Rough figures, taken from calculations and perturbed at random

approximate HSE06 run on monoclinic ZrO2, C on O's site next to Y on Zr's site finished: thermodynamic charge transition level (-1/-3) from the valence band = 3.72 eV
approximate HSE06 run on hexagonal La2O3, Sr in place of one La atom (remark: the host may rearrange around Sr_La(+1)) finished: ε(+1/0) − E_V = 0.52 eV
approximate HSE06 run on wurtzite GaN, Ge on Ga's site next to a vacancy of Ga finished: thermodynamic 0/-1 level above the valence band = 1.35 eV
approximate HSE06 run on θ-Al2O3, F-on-O substitution in the first coordination shell of the Hf_Al substitutional defect finished: transition level above valence band (-1/-2) = 5.92 eV
approximate HSE06 run on bromellite (BeO), B substituting for Be finished: energy of the -1/-3 transition above the valence band top = 8.45 eV
approximate HSE06 run on cubic BN, Be_B-V_B complex (remark: Be_B–v_B(-3) may not be converged; Be_B–v_B can rearrange into a lower defect) finished: -2/-3 level relative to the VBM = 3.2 eV
approximate HSE06 run on rock-salt MgO, O vacancy beside substitutional N on the O sublattice (remark: N_O–v_O(+5) may not be converged) finished: +5/+2 thermodynamic level (from VBM) = 0.08 eV
approximate HSE06 run on 4H-SiC, nearest-neighbour pair of the As_Si substitutional defect and the V_Si defect (remark: As_Si–v_Si(0) can rearrange into a lower defect; As_Si–v_Si can rearrange into a lower defect) finished: 0/-1 charge-state transition energy above the VBM = 1.77 eV
approximate HSE06 run on alpha-quartz SiO2, S-on-O substitution next to F at a site normally held by O (remark: F_O–S_O(+1) has rearranged away from the named sites; the host may rearrange around F_O–S_O(+2)) finished: position of the +2/+1 level above the VBM = 0.44 eV
approximate HSE06 run on zinc-blende SiGe (F-43m), single Ge vacancy with F at an interstitial site as its nearest neighbour, an ordered alloy (remark: v_Ge–F_i can rearrange into a lower defect) finished: position of the -1/-2 level above the VBM = 1.53 eV
approximate HSE06 run on polar orthorhombic HfO2, complex of substitutional Si on the Hf sublattice and Si at a Hf site (remark: the host may rearrange around Si_Hf–Si_Hf(+2)) finished: ε(+2/+1) − E_V = 0.36 eV